Estimates for ideal, clean interfaces

## δ-NbN(100) on AgGaSe$_{2}$(101)
surrogate r2SCAN+rVV10 results
remark: this method failed a lab check: work of separation
ideal work of separation: 1.18 J m⁻²

## YSe(100) on HfSiO$_{4}$(110)
surrogate r2SCAN+rVV10 results
remark: this method failed a lab check: work of separation
ideal work of separation: 0.76 J m⁻²

## Zr$_{5}$Te$_{4}$(110) on Sb(0001)
surrogate r2SCAN+rVV10 results
ideal work of separation: 0.55 J m⁻²

## Al(110) on NiFe$_{2}$O$_{4}$(100) [spinel (110)]
surrogate r2SCAN+rVV10 results
remark: this method failed a lab check: work of separation
ideal work of separation: 2.42 J m⁻²

## V(110) on Ti$_{5}$Si$_{3}$(0001)
surrogate r2SCAN+rVV10 results
ideal work of separation: 4.48 J m⁻²

## Ta$_{4}$N$_{5}$(100) on BaZnOS(110)
surrogate r2SCAN+rVV10 results
remark: this method failed a lab check: work of separation
ideal work of separation: 2.24 J m⁻²

## Ir(100) on TiSe(10-10)
surrogate r2SCAN+rVV10 results
ideal work of separation: 3.62 J m⁻²

## TbNiSb(110) on TaRuSb(110)
surrogate r2SCAN+rVV10 results
ideal work of separation: 3.43 J m⁻²

## Au(110) on B$_{6}$P(10-11)
surrogate r2SCAN+rVV10 results
remark: this method failed a lab check: work of separation
ideal work of separation: 3.75 J m⁻²

## Ta$_{3}$B$_{2}$(110) on SiO$_{2}$(101) [P4$_{1}$2$_{1}$2]
surrogate r2SCAN+rVV10 results
remark: this method failed a lab check: work of separation
ideal work of separation: 2.72 J m⁻²

## Ta$_{2}$GaC(0001) on YTaO$_{4}$(010)
surrogate r2SCAN+rVV10 results
remark: this method failed a lab check: work of separation
ideal work of separation: 1.57 J m⁻²

## I4/mcm Ta2Ni(110) on Fm-3m GeTe(100)
surrogate r2SCAN+rVV10 results
remark: this method failed a lab check: work of separation
ideal work of separation: 3.5 J m⁻²

## Nb(110) on ZnGeAs$_{2}$(110)
surrogate r2SCAN+rVV10 results
remark: this method failed a lab check: work of separation
ideal work of separation: 2.74 J m⁻²

## Ni(111)/Sr-terminated SrHfO$_{3}$(101) (orthorhombic perovskite type) stack
surrogate r2SCAN+rVV10 results
remark: this method failed a lab check: a work of adhesion's change between two substrates
ideal work of separation: 1.43 J m⁻²

## Nb(110) on Sr$_{2}$Ru$_{3}$O$_{10}$(100)
surrogate r2SCAN+rVV10 results
ideal work of separation: 3.98 J m⁻²

## Fm-3m La(100) on I4/mmm Y2BiO2(103)
surrogate r2SCAN+rVV10 results
ideal work of separation: 1.66 J m⁻²

## In(101) on In2O3(11−20) (corundum structure)
surrogate r2SCAN+rVV10 results
remark: this method failed a lab check: a work of adhesion's change between two substrates
ideal work of separation: 1.04 J m⁻²

## Pm-3m NdCd(100) on Fm-3m HoTe(100)
surrogate r2SCAN+rVV10 results
ideal work of separation: 1.26 J m⁻²

## YP(100) on Ba$_{2}$SnO$_{4}$(001)
surrogate r2SCAN+rVV10 results
remark: this method failed a lab check: work of separation
ideal work of separation: 1.29 J m⁻²

## Ia-3 Sc2O3(100) on Fm-3m SrS(100)
surrogate r2SCAN+rVV10 results
ideal work of separation: 0.82 J m⁻²

## hexagonal MoTe$_{2}$(0001) on AuI(001)
surrogate r2SCAN+rVV10 results
ideal work of separation: 0.23 J m⁻²

## P3121 GeO2(10-11) on Pnma Sr3GeO(010)
surrogate r2SCAN+rVV10 results
ideal work of separation: 2.81 J m⁻²

## Os(0001)/WO$_{3}$(−101) (monoclinic tungsten trioxide type) stack
surrogate r2SCAN+rVV10 results
remark: this method failed a lab check: a work of adhesion's change between two substrates
ideal work of separation: 0.92 J m⁻²

## Re(0001) on Ba$_{3}$As$_{2}$O$_{8}$(01-12)
surrogate r2SCAN+rVV10 results
remark: this method failed a lab check: work of separation
ideal work of separation: 0.85 J m⁻²